Estimates from a network trained on simulations for materials that may not exist (not calculations).

ML-r2SCAN run on Mn2Cu2SbIrO12 [P-1] (remark: without LO-TO splitting) finished: highest optical phonon frequency at Γ = 728 cm-1